Crystal & Method & Remark & Formation energy [eV/atom] \\
\hline
amorphous Si52C27H11O10 at 2.457 g/cm³ & ML-r2SCAN+rVV10 & a learned potential made the glass & -0.26 \\
amorphous zirconium lanthanum barium aluminum oxide (Zr$_{0.39}$La$_{0.36}$Ba$_{0.14}$Al$_{0.11}$O$_{1.625}$) & ML-r2SCAN+rVV10 & a learned potential made the glass & -3.60 \\
amorphous Te-Sb-Ge (41 at.% Sb and 10 at.% Ge, balance Te) & ML-r2SCAN+rVV10 & a learned potential made the glass & 0.05 \\
amorphous As-Zn-Te-Sb (23 at.% Zn, 22 at.% Te and 13 at.% Sb, balance As) & ML-r2SCAN+rVV10 & a learned potential made the glass & -0.08 \\
amorphous Se-As-S (46 at.% As and 6 at.% S, balance Se) & ML-r2SCAN+rVV10 & a learned potential made the glass & -0.02 \\
amorphous indium niobium zirconium oxide (In$_{0.58}$Nb$_{0.31}$Zr$_{0.11}$O$_{1.865}$) & ML-r2SCAN+rVV10 & a learned potential made the glass & -2.43 \\
amorphous hafnium titanium lanthanum oxide (Hf$_{0.56}$Ti$_{0.4}$La$_{0.04}$O$_{1.98}$) & ML-r2SCAN+rVV10 & a learned potential made the glass & -3.57 \\
amorphous aluminum sodium oxide (Al$_{0.75}$Na$_{0.25}$O$_{1.25}$) & ML-r2SCAN+rVV10 & a learned potential made the glass & -3.03 \\
amorphous zinc scandium tungsten tellurium oxide (Zn$_{0.48}$Sc$_{0.29}$W$_{0.19}$Te$_{0.04}$O$_{1.565}$) & ML-r2SCAN+rVV10 & a learned potential made the glass & -2.41 \\
amorphous SiMgON (31.3 at.% Si, 7.3 at.% Mg, 44.2 at.% O and 17.2 at.% N) & ML-r2SCAN+rVV10 & a learned potential made the glass & -2.37 \\
amorphous bismuth silicon germanium oxide (Bi$_{0.67}$Si$_{0.2}$Ge$_{0.13}$O$_{1.665}$) & ML-r2SCAN+rVV10 & a learned potential made the glass & -1.76 \\
amorphous Cr77Ti23 oxide & ML-r2SCAN+rVV10 & a learned potential made the glass & -2.29 \\
amorphous Si-Na-O (cation ratio Si:Na = 86:14) & ML-r2SCAN+rVV10 & a learned potential made the glass & -2.92 \\
amorphous Co-Si-B (16 at.% Si and 11 at.% B, balance Co) & ML-r2SCAN meta-GGA & a learned potential made the glass & -0.06 \\
amorphous Hf52Si22Zr19Al7 oxide & ML-r2SCAN+rVV10 & a learned potential made the glass & -3.50 \\
amorphous Ge-Se-Sn-Te (31 at.% Se, 17 at.% Sn and 11 at.% Te, balance Ge) & ML-r2SCAN+rVV10 & a learned potential made the glass & -0.10 \\
amorphous zirconium tantalum titanium oxide (Zr$_{0.58}$Ta$_{0.3}$Ti$_{0.12}$O$_{2.15}$) & ML-r2SCAN+rVV10 & a learned potential made the glass & -3.42 \\
amorphous Mg36Na35Al18Si11 oxide & ML-r2SCAN+rVV10 & a learned potential made the glass & -2.75 \\
amorphous Al70Ti30 oxide & ML-r2SCAN+rVV10 & a learned potential made the glass & -3.25 \\
amorphous silicon barium lanthanum oxide (Si$_{0.44}$Ba$_{0.42}$La$_{0.14}$O$_{1.51}$) & ML-r2SCAN+rVV10 & a learned potential made the glass & -3.28 \\
amorphous silicon zinc zirconium oxide (Si$_{0.51}$Zn$_{0.35}$Zr$_{0.14}$O$_{1.65}$) & ML-r2SCAN+rVV10 & a learned potential made the glass & -2.68 \\
amorphous Fe-Si-Mo (25 at.% Si and 18 at.% Mo, balance Fe) & ML-r2SCAN meta-GGA & a learned potential made the glass & -0.02 \\
amorphous lanthanum titanium hafnium tantalum oxide (La$_{0.61}$Ti$_{0.22}$Hf$_{0.1}$Ta$_{0.07}$O$_{1.73}$) & ML-r2SCAN+rVV10 & a learned potential made the glass & -3.65 \\
amorphous Sb-Te-Se-In (15 at.% Te, 12 at.% Se and 10 at.% In, balance Sb) & ML-r2SCAN+rVV10 & a learned potential made the glass & -0.02 \\
amorphous lanthanum magnesium zirconium hafnium oxide (La$_{0.35}$Mg$_{0.28}$Zr$_{0.25}$Hf$_{0.12}$O$_{1.545}$) & ML-r2SCAN+rVV10 & a learned potential made the glass & -3.53 \\
amorphous B:H (27 at.% H, ρ = 1.620 g/cm³) & ML-r2SCAN+rVV10 & a learned potential made the glass & 0.12 \\
amorphous Fe-C-Al (17 at.% C and 15 at.% Al, balance Fe) & ML-r2SCAN meta-GGA & a learned potential made the glass & 0.12 \\
amorphous Ti77Bi23 oxide & ML-r2SCAN+rVV10 & a learned potential made the glass & -2.92 \\
amorphous Fe-Si (37 at.% Si, balance Fe, ρ = 2.558 g/cm³) & ML-r2SCAN+rVV10 & a learned potential made the glass & 0.12 \\
amorphous Zn84Zr16 oxide & ML-r2SCAN+rVV10 & a learned potential made the glass & -1.99 \\
amorphous W-O (34 at.% O, balance W, ρ = 1.514 g/cm³) & ML-r2SCAN+rVV10 & a learned potential made the glass & -0.25 \\
amorphous barium lanthanum yttrium oxide (Ba$_{0.5}$La$_{0.44}$Y$_{0.06}$O$_{1.25}$) & ML-r2SCAN+rVV10 & a learned potential made the glass & -3.26 \\